Estimated by a model fitted to DFT

| compound | functional | remark | work of separation per unit area [J/m2] |
|---|---|---|---|
| FeCo(110) on a LiPd(10-10) substrate | estimated r²SCAN+rVV10 | - | 3.77 |
| TiSi₂(010) (Cmcm) on a NdS₂(010) substrate | estimated r²SCAN+rVV10 | this method failed a lab check: work of separation | 1.9 |
| BaSnO₃(100) on a Ge(110) substrate | estimated r²SCAN+rVV10 | - | 1.3 |
| monoclinic MoO₂(100) on a TaO₂(100) substrate | estimated r²SCAN+rVV10 | - | 3.3 |